Estimates for ideal, clean interfaces

Formula	Functional	Remark	Result
La3TaO7 (100) with a V2GaC (0001) overlayer	ML-predicted r2SCAN+rVV10	this method failed a lab check: work of separation	work of interfacial separation 0.7 J/m^2
Ta2AlC (0001) with a HgPo (100) overlayer	ML-predicted r2SCAN+rVV10	-	work of interfacial separation 3.1 J/m^2
Au (111) with a TbHg (100) overlayer	ML-predicted r2SCAN+rVV10	-	work of interfacial separation 3.2 J/m^2
Ta (100) with a ZrTe2 (0001) overlayer	ML-predicted r2SCAN+rVV10	-	work of interfacial separation 2 J/m^2
Pm-3m LaSn3(111) on Pnma Ca3SiO(110)	ML-predicted r2SCAN+rVV10	this method failed a lab check: work of separation	work of interfacial separation 1.2 J/m^2
MgSe (100) with a Cu3NbSe4 (100) overlayer	ML-predicted r2SCAN+rVV10	-	work of interfacial separation 0.8 J/m^2
La (001) on TiN (001)	ML-predicted r2SCAN+rVV10	this method has passed no lab check, and failed one on pairs that react	work of separation (WoS) 1.6 J/m^2
YCuO2 (11-20) with a BaZrO3 (100) overlayer	ML-predicted r2SCAN+rVV10	-	work of interfacial separation 1.7 J/m^2
hexagonal Si3N4 (10-10) with an Ag2SO4 (001) overlayer	ML-predicted r2SCAN+rVV10	-	work of interfacial separation 1.8 J/m^2
TlSbTe2 (11-20) with a Cu (111) overlayer	ML-predicted r2SCAN+rVV10	this method failed a lab check: work of separation	work of interfacial separation 1.2 J/m^2
I4/mcm Hf2Ge(211) on Pnma Ni2Ge(001)	ML-predicted r2SCAN+rVV10	-	work of interfacial separation 3.8 J/m^2
Fm-3m Rh2P(111) on Cmcm YSi(111)	ML-predicted r2SCAN+rVV10	-	work of interfacial separation 2.9 J/m^2
TiRe (110) with a Gd2BiO2 (103) overlayer	ML-predicted r2SCAN+rVV10	-	work of interfacial separation 2.8 J/m^2
InTe (100) with an Ir (111) overlayer	ML-predicted r2SCAN+rVV10	-	work of interfacial separation 2 J/m^2
NaTmS2 (10-14) with a LaRu2 (100) overlayer	ML-predicted r2SCAN+rVV10	this method failed a lab check: work of separation	work of interfacial separation 1.7 J/m^2
Cs2ZrCl6 (100) with a NbSe2 (0001) overlayer	ML-predicted r2SCAN+rVV10	this method failed a lab check: work of separation	work of interfacial separation 0.1 J/m^2
Ti(0001) on MoB(112) (α-MoB structure)	ML-predicted r2SCAN+rVV10	this method has passed no lab check, and failed one on pairs that react	work of separation (WoS) 5.1 J/m^2
BiO2 (100) with a TiW (111) [bcc (111)] overlayer	ML-predicted r2SCAN+rVV10	this method failed a lab check: work of separation	work of interfacial separation 7.6 J/m^2
InAs (110) with a Nb3Pt (110) overlayer	ML-predicted r2SCAN+rVV10	this method failed a lab check: work of separation	work of interfacial separation 2.8 J/m^2
Bi2Se3 (0001) with a Ru2B3 (10-12) overlayer	ML-predicted r2SCAN+rVV10	this method failed a lab check: work of separation	work of interfacial separation 1.1 J/m^2
SrTl (111) with a FeNi (101) overlayer	ML-predicted r2SCAN+rVV10	-	work of interfacial separation 2.1 J/m^2
Im-3m V(111) on I4/mcm Nb5Ge3(211)	ML-predicted r2SCAN+rVV10	-	work of interfacial separation 4.3 J/m^2
hexagonal CdSe (11-20) with a NbSi2 (10-11) overlayer	ML-predicted r2SCAN+rVV10	this method failed a lab check: work of separation	work of interfacial separation 1.1 J/m^2
CuBr (100) with an YPt2 (100) overlayer	ML-predicted r2SCAN+rVV10	this method failed a lab check: work of separation	work of interfacial separation 1.9 J/m^2